# A fitted model's guesses for known or invented materials

compound, symmetry, system, theory, remark, result
amorphous SiO2/HfO2 with an oxide layer of 75% Tc and 25% In, -, -, ML-r2SCAN meta-GGA, a learned potential made the glass; this method failed a lab check; the HfO2 is largely crystalline, threshold shift -0.18 V
C7H5NO5Sr, P-1, "neutral O vacancy, O-rich", ML-r2SCAN meta-GGA, -, formation energy 3.5 eV
B2 Bi1 O6 Rh1, "R-3, #148", temperature: 300, ML-r2SCAN meta-GGA, -, mean lattice thermal conductivity with one isotope of each element at 300 K by the Boltzmann equation in r2SCAN 9 W/(m K)
Al host with Br solute at T = 850 K, -, -, ML-r2SCAN meta-GGA, -, free energy of segregation to grain boundaries -1.6 eV
"a-Ge-S-In-Te (27 at.% S, 12 at.% In and 11 at.% Te, balance Ge)", -, -, ML-r²SCAN+rVV10, a learned potential made the glass, density 4.8 g/cm³
Au1 La3 Sn1, "Pnma, #62", "neutral Vac_{Sn} center, under tin-rich conditions", ML-r2SCAN meta-GGA, -, formation energy 3.0 eV
NiAl on InGaP2(001), -, -, ML-r2SCAN meta-GGA, -, interface energy 1.1 J/m²
In2Al3As5, Cmc21, "N on As's site, in the growth that favours it most", ML-r²SCAN with HSE06 band edges, further charges may be stable, formation energy with Fermi level in mid gap 1.9 eV